- Fm-3m CaF2(110) on P-3m1 La2O2S(0001): ML-r²SCAN+rVV10 with HSE06 band edges valence band lineup (CaF<sub>2</sub> measured from La<sub>2</sub>O<sub>2</sub>S) -3.91 eV